1. Ba₃LaAsSe₃ (I4̄3m), neutral missing selenium atom: ML-r2SCAN+rVV10 change of the net moment by a vacancy 0.013 μB
2. Mg₃Nb₆S₁₁ (P3̄m1), neutral missing sulfur atom: ML-HSE change of the net moment by a vacancy -0.001 μB
3. Al8Ag4Ga3Sn (Pm-3m), neutral Ga vacancy: ML-GGA-PBEsol change of the net moment by a vacancy 0.002 μB
4. LaIrAu (F4̄3m), neutral missing iridium atom: ML-r²SCAN change of the net moment by a vacancy -0.005 μB